Estimated by a model fitted to DFT

Au (111) on Y$_{2}$SiO$_{5}$ (001) (X2 oxyorthosilicate type)
functional: ML-r2SCAN+rVV10
remark: this method failed a lab check: a work of adhesion's change between two substrates
work of separation (WoS): 0.78 J m⁻²

monoclinic Ir$_{4}$Si$_{5}$ (001)/γ-Ni (111) stack
functional: ML-r2SCAN+rVV10
work of interfacial separation: 3.94 J m⁻²

Nb(110) on Zr-ended ZrB2(0001) (aluminium diboride structure)
functional: ML-r2SCAN+rVV10
remark: this method has passed no lab check, and failed one on pairs that react
work of separation (WoS): 4.31 J m⁻²

monoclinic TaAs$_{2}$ (10-1)/rutile-type IrO$_{2}$ (101) stack
functional: ML-r2SCAN+rVV10
work of interfacial separation: 1.94 J m⁻²

CuPd (110) on Nb$_{2}$O$_{5}$ (100) (B-type pentoxide type)
functional: ML-r2SCAN+rVV10
remark: this method failed a lab check: a work of adhesion's change between two substrates
work of separation (WoS): 1.08 J m⁻²

hexagonal close-packed Os (0001)/cubic CsPbF$_{3}$ (100) stack
functional: ML-r2SCAN+rVV10
remark: this method failed a lab check: work of separation
work of interfacial separation: 0.86 J m⁻²

I4/mmm NbGa3(101) on P-6m2 ZrTe(10-10)
functional: ML-r2SCAN+rVV10
work of interfacial separation: 1.02 J m⁻²

monoclinic Gd$_{3}$BiO$_{3}$ (100)/cubic SrTiO$_{3}$ (100) stack
functional: ML-r2SCAN+rVV10
work of interfacial separation: 1.83 J m⁻²

trigonal AlPO$_{4}$ (0001)/rhombohedral AlF$_{3}$ (10-11) stack
functional: ML-r2SCAN+rVV10
work of interfacial separation: 1.88 J m⁻²

tetragonal NbAs (103)/cubic Co$_{2}$MnSi (110) stack
functional: ML-r2SCAN+rVV10
work of interfacial separation: 2.58 J m⁻²

cubic FeRh (110)/rutile-type RuO$_{2}$ (110) stack
functional: ML-r2SCAN+rVV10
work of interfacial separation: 3.81 J m⁻²

I4/mmm La2BiO2(101) on Pnnm Pd2B(010)
functional: ML-r2SCAN+rVV10
work of interfacial separation: 1.72 J m⁻²

cubic CoAl (110)/tetragonal Pr$_{2}$O$_{2}$Te (101) stack
functional: ML-r2SCAN+rVV10
remark: this method failed a lab check: work of separation
work of interfacial separation: 0.95 J m⁻²

cubic YbHg (111)/cubic CdSe (110) stack
functional: ML-r2SCAN+rVV10
remark: this method failed a lab check: work of separation
work of interfacial separation: 1.37 J m⁻²

hexagonal LiO (0001)/monoclinic CaGa$_{4}$O$_{7}$ (100) stack
functional: ML-r2SCAN+rVV10
work of interfacial separation: 1.26 J m⁻²

cubic NbC (100)/monoclinic NbTe$_{2}$ (20-1) stack
functional: ML-r2SCAN+rVV10
work of interfacial separation: 0.94 J m⁻²